Na₆GaAs₃ in P1̄, #2
functional: ML-r²SCAN
heat of formation: -0.57 eV per atom

CrFe₃Si₂ in P3̄m1, #164
functional: ML-r²SCAN
heat of formation: -0.19 eV per atom

Lu₁₆Hf₃Sn₃Se₃₆ in C2/m, #12
functional: ML-r²SCAN+rVV10
heat of formation: -1.70 eV per atom

YSbO₄ in C2, #5
functional: ML-r²SCAN
heat of formation: -2.56 eV per atom

Na₄KBi₂ in R3̄m, #166
functional: ML-HSE06+D3
heat of formation: -0.43 eV per atom

ScAs₃S₆ in P2₁/c, #14
functional: ML-r²SCAN+rVV10
heat of formation: -0.64 eV per atom

Li2HfWN4 in Pmn21
functional: ML-r²SCAN
heat of formation: -1.14 eV per atom

Au7In2Ge2 in C2/m
functional: ML-r²SCAN
heat of formation: -0.01 eV per atom